Estimates for ideal, clean interfaces

Q: What does ML-predicted r2SCAN+rVV10 give for a cubic gallium nitride (100)/lutetium niobate (110) stack?
A: The work of separation is 1.95 J/m^2.

Q: What does ML-predicted r2SCAN+rVV10 give for a Ti<sub>3</sub>InN(110)/actinium dihydride (110) stack?
A: The work of separation is 2.32 J/m^2.

Q: What does ML-predicted r2SCAN+rVV10 give for a Bi<sub>2</sub>In<sub>4</sub>S<sub>9</sub>(100)/manganese sulfide (100) stack?
A: The work of separation is 0.44 J/m^2.

Task: estimate the ML-predicted r2SCAN+rVV10 result for Fm-3m Ag(110) on Fm-3m TiN(100).
Answer: work of separation 1.28 J/m^2

Q: What does ML-predicted r2SCAN+rVV10 give for Pnma MoGe2(101) on I4/m Nb5Se4(110)?
A: The work of separation is 1.82 J/m^2.

Task: estimate the ML-predicted r2SCAN+rVV10 result for a MgCu<sub>2</sub>(100)/FeNi(001) stack.
Answer: work of separation 2.94 J/m^2

Task: estimate the ML-predicted r2SCAN+rVV10 result for a SRO(010)/magnesium germanium phosphide (100) stack (remark: this method failed a lab check: work of separation).
Answer: work of separation 2 J/m^2

Q: What does ML-predicted r2SCAN+rVV10 give for R-3c LaAlO3(10-14) on F-43m AlP(110)?
A: The work of separation is 2.45 J/m^2.

Q: What does ML-predicted r2SCAN+rVV10 give for a strontium peroxide (001)/cubic carbon(111) stack?
A: The work of separation is 0.71 J/m^2.

Q: What does ML-predicted r2SCAN+rVV10 give for a cesium(111)/Mg<sub>4</sub>Nb<sub>2</sub>O<sub>9</sub>(0001) stack (remark: this method failed a lab check: work of separation)?
A: The work of separation is 0.74 J/m^2.

Task: estimate the ML-predicted r2SCAN+rVV10 result for a Hf<sub>3</sub>Ge(110)/Ru<sub>4</sub>Si<sub>3</sub>(001) stack.
Answer: work of separation 4.85 J/m^2

Q: What does ML-predicted r2SCAN+rVV10 give for a TbZn(111)/molybdenum diselenide (0001) stack (remark: this method failed a lab check: work of separation)?
A: The work of separation is 1.63 J/m^2.

Task: estimate the ML-predicted r2SCAN+rVV10 result for P63/mmc Pt2B(0001) on P-3m1 SiTe2(0001).
Answer: work of separation 1.48 J/m^2

Task: estimate the ML-predicted r2SCAN+rVV10 result for P63/mmc Zn(0001) on P63/mmc Ho(0001).
Answer: work of separation 2.35 J/m^2

Task: estimate the ML-predicted r2SCAN+rVV10 result for CuZn(110) in contact with yttrium fluoride (001) (β-YF3 type) (remark: this method failed a lab check: a work of adhesion's change between two substrates).
Answer: work of separation 0.57 J/m^2

Task: estimate the ML-predicted r2SCAN+rVV10 result for Pm-3m TmAu(111) on P4/mmm TiAl(101).
Answer: work of separation 2.68 J/m^2